# Predictions of a model fitted to DFT for real and hypothetical materials

compound  symmetry  system  method  remark  result
amorphous Sb35Ge22S43  -  -  ML-r2SCAN+rVV10  a learned potential made the glass  Young's modulus E 27.4 GPa
Cu3GaMg2  R-3m  -  ML-r²SCAN  -  estimated electronic band gap 0.00 eV
4H-SiC(000-1)–La3Sn7 interface  -  -  ML-r2SCAN with HSE06 band edges  this method failed a lab check  Φ_Bn 2.44 eV
Sr2YCu2GaO7  Ima2  -  ML-r²SCAN  without LO-TO splitting  highest Γ-point phonon frequency 693 1/cm
SnCr16Pb7O40  Fmm2  -  ML-HSE  -  estimated electronic band gap 2.41 eV
SiGe(110)–Ti2In5 interface  -  -  ML-r2SCAN with HSE06 band edges  this method failed a lab check  Φ_Bn 0.66 eV
a-SrSiON (31.8 at.% Sr, 14.3 at.% Si, 41 at.% O and 12.9 at.% N)  -  -  an ML model of a learned potential  -  mass per unit volume 4.06 g/cc
GaZr4C2 (001) surface  Cmcm  -  ML-r²SCAN  -  surface energy γ 1.98 J m-2
BaSnxTi1−xO3 (x = 0.5)–Ba0.5Ca0.5Zr0.25Hf0.75O3 heterointerface, (001) orientation, at the in-plane lattice constant of GdScO3  -  -  an ML model of a dielectric-dependent hybrid + SOC  this method failed a lab check  valence band offset ΔE_v (positive if lower in Ba0.5Ca0.5Zr0.25Hf0.75O3) 0.16 eV
Cs3As9P2  Pbcn  -  ML-r2SCAN+rVV10  -  electron effective mass 1.06 mₑ
LuBaLiS3  Cmcm  interstitial S diffusion, path: the easiest  ML-r2SCAN+rVV10 on a learned potential's paths  -  migration barrier 0.41 eV
ZrO2  P2_1/c  Cl_O defect  ML-r2SCAN with HSE06 band edges  further charges may be stable  ε(0/1−) − E_v 5.03 eV
Ga2Pb4Y2CaSrSi2S4  P2_1/m  -  ML-r²SCAN  -  estimated electronic band gap 0.00 eV
In3Ni on amorphous silica  -  -  ML-r²SCAN  a learned potential made the glass; this method failed a lab check  WF_eff 4.08 eV
amorphous Ir-Si-B alloy (13 at.% Si and 12 at.% B, balance Ir)  -  -  ML-r²SCAN  a learned potential made the glass  density (d) 15.55 g/cc
RhNaTeO6  P312  -  ML-r²SCAN  -  enthalpy of formation -1.10 eV/atom
Er3Dy (0001) surface  P6_3/mmc  -  ML-r²SCAN  -  surface energy γ 1.12 J m-2
Rb2Er3(SO4)3(OH)2·2H2O  Cmc2_1  -  ML-r²SCAN  -  enthalpy of formation -2.15 eV/atom
a-BSiON (27.4 at.% B, 13.5 at.% Si, 40.7 at.% O and 18.3 at.% N)  -  -  ML-r²SCAN  a learned potential made the glass  ε_s 4.22
cubic sodium iodide (110) on top of orthorhombic CaNb2O4(100)  -  -  ML-r2SCAN+rVV10 with HSE06 band edges  -  valence band offset ΔE_v (positive if lower in CaNb2O4) -2.97 eV
Ni7Ge9O24  P2  -  ML-r²SCAN  -  estimated electronic band gap 1.10 eV
ZnAs4In  Cmmm  -  ML-r²SCAN  -  B_0 59 GPa
K3Mo4O13F·3H2O  P-1  -  ML-r²SCAN  -  estimated electronic band gap 3.71 eV
C14H9CuNO5  P21  (10-1) surface, from the bulk band edges  ML-HSE  -  valence band maximum below the vacuum level 6.84 eV
Sr2Zn2Ga2O7  R-3m  -  ML-r²SCAN  -  optical permittivity ε_opt 3.40
largely disordered SrZr on amorphous zirconia, with 2 interfacial O atoms per nm²  -  -  ML-r²SCAN  a learned potential made the glass; this method failed a lab check  WF_eff 3.48 eV
β-(AlxGa1−x)2O3 (x = 0.375)–β-Al1.25In0.5Ga0.25O3 heterointerface, (001) orientation, at the in-plane lattice constant of β-Al1.5In0.5O3  -  -  an ML model of a dielectric-dependent hybrid + SOC  this method failed a lab check  conduction band offset ΔE_c (positive if lower in β-Al0.75Ga1.25O3) -0.18 eV
Hf5ZrN6  P63/mcm  -  ML-r²SCAN  without LO-TO splitting  highest Γ-point phonon frequency 592 1/cm
β-Al0.5In0.5GaO3/β-Ga2O3 on β-Ga2O3(−201)  -  -  an ML model of a dielectric-dependent hybrid + SOC  this method failed a lab check  valence band offset ΔE_v (positive if lower in β-Ga2O3) 0.40 eV
Nb  Im-3m  dilute In solute  ML-r²SCAN  -  heat of solution ΔH_sol from the pure element -0.33 eV
rhombohedral KYS2(10-14) on top of rhombohedral ZnPtF6(01-12)  -  -  ML-r2SCAN+rVV10 with HSE06 band edges  -  valence band offset ΔE_v (positive if lower in ZnPtF6) 2.96 eV
CaMo2O6  C2/m  -  ML-r2SCAN+U  without LO-TO splitting  highest Γ-point phonon frequency 794 1/cm